Rough figures, taken from calculations and perturbed at random

approximate hybrid DFT (HSE06) run on hexagonal lanthanum oxide (space group P-3m1), interstitial boron (B_i) diffusion, -1 charge state, unpaired electrons: 2 (remark: If the spin changes on the way, to 0 unpaired electrons, the barrier in r2SCAN could be as low as 1.32 eV; If the spin changes on the way, to 0 unpaired electrons, the barrier in HSE06 could be as low as 1.39 eV) finished: ΔE_m for migration in the (0 0 1) plane = 2.09 eV
approximate hybrid DFT (HSE06) run on fluorite-type calcium fluoride (space group Fm-3m), interstitial arsenic (As_i) diffusion, +3 charge state (remark: 3 of the search's elastic bands or relaxations gave no result, which could hide a lower path; r2SCAN's barrier changed by -0.37 eV from the smaller supercell to the larger, so it may not be converged in the cell's size; The lowest form's or the saddle's largest moves, in the smaller cell and then in HSE06, add up to over 0.8 Å, so HSE06's value is less sure) finished: three-dimensional migration energy = 2.64 eV
approximate DFT (r2SCAN) run on NiSi (space group Pnma), Nb migration by the vacancy mechanism, orthorhombic, on Ni's site, paired with a vacancy of Ni finished: migration barrier along [0 1 0] = 1.68 eV
approximate DFT (r2SCAN) run on WS2 (space group P63/mmc), Zn migration by the interstitial mechanism, bulk 2H, charge 0 finished: ΔE_m for migration in the (0 0 1) plane = 1.46 eV